Al3PdNb12 (Pmmm, #47)
functional: ML-r²SCAN
plasma frequency: 2.8 eV

PdCa6Sr2 (Fm-3m, #225)
functional: ML-r²SCAN
plasma frequency: 3.0 eV

Yb8Ba2N5O4 (Imma, #74)
functional: ML-r²SCAN
plasma frequency: 1.0 eV

W3AsN (I4/mcm, #140)
functional: ML-r²SCAN
plasma frequency: 4.8 eV

Ga2Os2Mg2Ca (R-3m, #166)
functional: ML-r²SCAN
plasma frequency: 3.7 eV

AlTa (Cmmm, #65)
functional: ML-r²SCAN
plasma frequency: 5.7 eV

MnTeSe (F-43m)
functional: ML-r²SCAN
plasma frequency: 2.2 eV

CoNiZrHf (P4mm, #99)
functional: ML-r²SCAN
plasma frequency: 4.3 eV

Ag3PtCa4 (P4/mmm, #123)
functional: ML-r²SCAN
plasma frequency: 5.5 eV

FeNi3Ca4O12 (P-1, #2)
functional: ML-r2SCAN+U
plasma frequency: 2.0 eV

Hf4BiRh3 (Pnma)
functional: ML-r²SCAN
plasma frequency: 2.4 eV

NiV2Si2 (C2/m, #12)
functional: ML-r²SCAN
plasma frequency: 1.4 eV

Ti6NiTc5 (Immm)
functional: ML-r²SCAN
plasma frequency: 4.9 eV

Sc2GaPd2Ru2Pt6 (P1)
functional: ML-r²SCAN
plasma frequency: 2.8 eV

Au8Ga6Zn9Al4 (C2/m, #12)
functional: ML-r²SCAN
plasma frequency: 5.7 eV

VNbPSe (P-6m2, #187)
functional: ML-r²SCAN
plasma frequency: 2.4 eV

Ta3V2C4 (P31m, #157)
functional: ML-r²SCAN
plasma frequency: 3.7 eV

CoMg2Y (Cmcm, #63)
functional: ML-r²SCAN
plasma frequency: 2.6 eV

YMg3Fe (P21/m)
functional: ML-r²SCAN
plasma frequency: 2.8 eV

Pt13Tb4CN3 (Cm, #8)
functional: ML-r²SCAN
plasma frequency: 2.7 eV

AsSb3 (Pmm2, #25)
functional: ML-r2SCAN+rVV10
plasma frequency: 3.3 eV

AlFe2Se4 (P-3m1, #164)
functional: ML-r²SCAN
plasma frequency: 1.4 eV

Pd5Ni2La4 (P2/m, #10)
functional: ML-r²SCAN
plasma frequency: 2.8 eV

IrCo2 (Cm, #8)
functional: ML-r²SCAN
plasma frequency: 5.0 eV